Surrogate-model predictions

We ran ML-HSE06 on Cd on Al's site next to interstitial Be in alpha-Al2O3 (R-3c) and found that its Eb (EF at the CBM, positive means attraction) is 0.45 eV.

When substitutional nitrogen on the oxygen site paired with substitutional nitrogen on the oxygen site (NO–NO) in hafnium(IV) oxide (Pca2_1) is calculated with ML-HSE06, the Eb (N_O^+ + N_O^+ ⇌ (N_O–N_O)^2+, positive means attraction) is 3.03 eV.